# A fitted model's guesses for materials that may not exist (not calculations)

rhombohedral FeZn (space group R-3m), (01-15) facet / ML-r²SCAN / vacuum work function: 4.3 eV
trigonal CaSi2P2 (space group P3221) / ML-r²SCAN / hole mass: 0.5 mₑ
Ni solute in Rh at 400 K / ML-r²SCAN / GB segregation free energy: -0.2 eV
PbZrxTi1−xO3 (x = 0.25)/SrHfxSn1−xO3 (x = 0.75) heterojunction on a (001) K0.5Ag0.5NbO3 substrate / an ML model of a dielectric-dependent hybrid + spin-orbit coupling (remark: this method failed a lab check) / conduction-band offset (SrHf0.75Sn0.25O3 minus PbZr0.25Ti0.75O3): 2.8 eV
tetragonal cadmium chloride (space group I-42d), (111) facet / ML-r2SCAN+rVV10 / E_surf: 0.3 J m⁻²
amorphous Ga85Sr15 oxynitride with 22% N / an ML model of a learned potential / mass density ρ_m: 4.3 g/cm³
ReRu/a-HfO2, with 4.5 interfacial O atoms per nm² / ML-r²SCAN (remark: a learned potential made the glass; this method failed a lab check) / effective work function (EWF): 4.8 eV
Cr21S51Te28 glass / ML-r2SCAN with HSE06's shift (remark: a learned potential made the glass; this method failed a lab check) / estimated Tauc optical gap: 1.1 eV
monoclinic AlGa7S8ICl7 (space group C2/m) / ML-optB86b-vdW / estimated electronic band gap: 1.7 eV
amorphous Ti73B27 oxide / ML-r²SCAN (remark: a learned potential made the glass) / static relative permittivity: 21
monoclinic Al2Si2O7 (space group C2/c), substitutional copper on the aluminum site, Δμ at the growth limit of lowest defect ΔH_f / ML-r2SCAN with HSE06 band edges (remark: further charges may be stable) / defect formation energy E^f for a mid-gap Fermi level: 0.9 eV
AlGaN2(000-1)/AuAl2 interface / ML-r2SCAN with HSE06 band edges (remark: this method failed a lab check) / Φ_Bn: 2.1 eV
orthorhombic Ac2ZnMnO6 (space group Pbcn) / ML-r2SCAN+U / conduction-band effective mass: 1.1 mₑ
cubic magnesium oxide (space group Fm-3m), substitutional fluorine on the oxygen site / ML-HSE06 (remark: further charges may be stable) / (-/0) acceptor level above the valence band: 6.6 eV
Rh2NiP3 (space group Pm) / ML-r²SCAN (remark: without LO-TO splitting) / highest Γ-point phonon frequency: 434 cm⁻¹
trigonal HoCrSO6 (space group P-31c), at 300 kelvin / ML-r2SCAN+U / κ_L (isotopically pure): 11 W/m-K
tetragonal Zr2AgAl2 (space group P4/mbm) / ML-r²SCAN / unscreened plasma frequency: 2.6 eV
ZnGaBAs2Se (space group Pmn21), (010) surface / ML-r²SCAN / IP: 4.9 eV
YAgSn (space group P63mc) / ML-HSE06 / estimated electronic band gap: 0.0 eV
cubic Cs4NpCl10 (space group I-43m) / ML-r2SCAN+U / formation energy from the elements: -2.0 eV/atom
hexagonal Li6B7C5 (space group P-62m), (10-10) facet / ML-RPBE / E_ads(H) from RPBE: -0.6 eV
tetragonal Rb2HgO2(001)/hexagonal SrCuAs(10-12) heterojunction, coincidence cell 2 / ML-r2SCAN+rVV10 with HSE06 band edges / valence-band offset (Rb2HgO2 minus SrCuAs): -2.9 eV
rhombohedral In2AsP (space group R3m), interstitial arsenic, Δμ at the growth limit of lowest defect ΔH_f / ML-r2SCAN with HSE06 band edges (remark: further charges may be stable) / defect formation energy E^f for a mid-gap Fermi level: 2.8 eV
hexagonal SrGa3Se4 (space group P63/mmc), migration of the strontium interstitial, path: the easiest / ML-r2SCAN+rVV10 on a learned potential's paths / migration energy: 0.9 eV
TiAl(101)/AlN(10−10) (wurtzite structure) / ML-r2SCAN+rVV10 with HSE06 band edges / Φ_Bn: 2.7 eV
HgxMg1−xTe (x = 0.5)/HgxCd1−xTe (x = 0.4375) heterojunction on a (001) CdTe substrate / ML-HSE06 + spin-orbit coupling (remark: this method failed a lab check) / valence-band offset (Hg0.5Mg0.5Te minus Hg0.4375Cd0.5625Te): -0.3 eV
P21/c SrNb2O6(011) on Fm-3m CaS(100) / ML-r2SCAN+rVV10 with HSE06 band edges / valence-band offset (SrNb2O6 minus CaS): -2.0 eV
monoclinic Cr3Te2Se2 (space group C2/m) / ML-HSE06 / estimated electronic band gap: 0.0 eV
Mg0.45Al0.33Sc0.22O1.275 glass / ML-HSE06 (remark: a learned potential made the glass) / estimated E_g (with band tails): 4.9 eV
Zn(0001)/LiF(110) (rock salt structure) / ML-r2SCAN+rVV10 (remark: this method failed a lab check) / work of separation: 0.4 J m⁻²
rhombohedral AgNaHgCdBr6 (space group R32) / ML-r²SCAN / electronic dielectric permittivity ε_el (r2SCAN meta-GGA): 4.1
hexagonal LiO(0001)/SiC(111)B (F-43m) heterojunction / ML-r2SCAN+rVV10 with HSE06 band edges / valence-band offset (LiO minus SiC): -0.5 eV